KCuCl₄ (space group I4/mcm, tetragonal) / ML-r2SCAN+rVV10 (remark: without LO-TO splitting) / highest zone-center phonon: 387 cm-1
ZnMnAl₄Se₈ (space group P-4, tetragonal) / ML-r2SCAN+rVV10 (remark: without LO-TO splitting) / highest zone-center phonon: 392 cm-1
NaSrGaTeO₆ (space group P2₁2₁2₁, orthorhombic) / ML-r²SCAN (remark: without LO-TO splitting) / highest zone-center phonon: 803 cm-1
C5H7Cl2NO2 (space group P21/c) / ML-r²SCAN (remark: without LO-TO splitting) / highest zone-center phonon: 3346 cm-1
Nd₂SnI₂ (space group R-3m, rhombohedral) / ML-r2SCAN+U (remark: without LO-TO splitting) / highest zone-center phonon: 166 cm-1
ordered CaMgTe₀.₈Se₀.₈S₀.₄ (space group P-1, triclinic) / ML-r2SCAN+rVV10 (remark: without LO-TO splitting) / highest zone-center phonon: 317 cm-1
K2MnF5·Mg2O (space group P21/m) / ML-r2SCAN+U (remark: without LO-TO splitting) / highest zone-center phonon: 569 cm-1
NaInP (space group C2/m, monoclinic) / ML-r²SCAN (remark: without LO-TO splitting) / highest zone-center phonon: 288 cm-1
Fr₂U₃O₈(TeO₃)₂ (space group P-1, triclinic) / ML-r²SCAN (remark: without LO-TO splitting) / highest zone-center phonon: 880 cm-1
Ni2Pt3Ag (space group P4/mmm) / ML-r²SCAN (remark: without LO-TO splitting) / highest zone-center phonon: 248 cm-1
La₂AlWN₅ (space group P2₁/c, monoclinic) / ML-r²SCAN (remark: without LO-TO splitting) / highest zone-center phonon: 942 cm-1
MgLa4Ti4O15 (space group P-3c1) / ML-r²SCAN (remark: without LO-TO splitting) / highest zone-center phonon: 788 cm-1
BeZnMo₂S₈ (space group P2/c, monoclinic) / ML-PBEsol+U (remark: without LO-TO splitting) / highest zone-center phonon: 626 cm-1
Mn₃H₁₃P₇O₁₇ (space group P1, triclinic) / ML-r2SCAN+U (remark: without LO-TO splitting) / highest zone-center phonon: 2956 cm-1
tin monoselenide (space group C2/m, monoclinic) / ML-r2SCAN+rVV10 (remark: without LO-TO splitting) / highest zone-center phonon: 175 cm-1
Ba₂Sr₄GaH₁₄ (space group P-1, triclinic) / ML-r²SCAN (remark: without LO-TO splitting) / highest zone-center phonon: 1454 cm-1
KGaW₂O₈ (space group C2/c, monoclinic) / ML-r²SCAN (remark: without LO-TO splitting) / highest zone-center phonon: 1001 cm-1
KMgBr₃ (space group P6₃/mmc, hexagonal) / ML-r2SCAN+rVV10 (remark: without LO-TO splitting) / highest zone-center phonon: 327 cm-1
Mg₃Ta₂O₈ (space group C2/m, monoclinic) / ML-r²SCAN (remark: without LO-TO splitting) / highest zone-center phonon: 845 cm-1
Nd6Y2Te3Se9O48 (space group P-1) / ML-r²SCAN (remark: without LO-TO splitting) / highest zone-center phonon: 987 cm-1
ZrSi₂N₄ (space group P6₁22, hexagonal) / ML-r²SCAN (remark: without LO-TO splitting) / highest zone-center phonon: 1038 cm-1
Cu₃OF₆ (space group Cmc2₁, orthorhombic) / ML-r2SCAN+rVV10 (remark: without LO-TO splitting) / highest zone-center phonon: 882 cm-1
K2Al2AsPH2 (space group P-1) / ML-r²SCAN (remark: without LO-TO splitting) / highest zone-center phonon: 1531 cm-1
Ti6Ga2Fe4O21 (space group P3) / ML-r²SCAN (remark: without LO-TO splitting) / highest zone-center phonon: 774 cm-1